Machine-learning estimates, not calculations

Ni3Sn4(001) covered by Re(10-11); ML-predicted r2SCAN+rVV10; work of separation per unit area 3.46 J/m²
Nb(110) covered by Ag3Sn(021); ML-predicted r2SCAN+rVV10; work of separation per unit area 2.82 J/m²
Sr2Ta2O7(010) covered by Cu3TaS4(110); ML-predicted r2SCAN+rVV10; work of separation per unit area 0.72 J/m²
ZnPtF6(01-12) covered by Os(10-11); ML-predicted r2SCAN+rVV10 (remark: this method failed a lab check: work of separation); work of separation per unit area 1.24 J/m²
MgCl2(0001) covered by RbHoO2(10-14); ML-predicted r2SCAN+rVV10; work of separation per unit area 0.28 J/m²
hexagonal NbN(10-10) covered by YB6(111); ML-predicted r2SCAN+rVV10; work of separation per unit area 1.94 J/m²
TlBiTe2(01-12) covered by Nb4N5(100); ML-predicted r2SCAN+rVV10 (remark: this method failed a lab check: work of separation); work of separation per unit area 0.97 J/m²
Hf5Si3(10-10) covered by Pd3Sn(110); ML-predicted r2SCAN+rVV10; work of separation per unit area 4.5 J/m²